Estimates from a network trained on simulations for possibly hypothetical materials

We ran ML-r²SCAN on intermetallic La3Mg2Al4 in C2/m and found that its real relative permittivity (n² − k²) at 633 nm is -0.3.
We ran ML-r²SCAN on intermetallic PdPtAuAl in P4mm and found that its B is 179 GPa.
When the yttrium chromium bromide Y7CrBr12 in R-3 is calculated with ML-r2SCAN+rVV10 shifted to the HSE06 gap, the ideal solar cell efficiency η (thickness L = 0.5 μm, direct absorption) is 16.0 %.
When intermetallic La4AgSn8 in Pmm2 is calculated with ML-r²SCAN, the imaginary dielectric function ε_2 (interband only) at 3 eV is 13.9.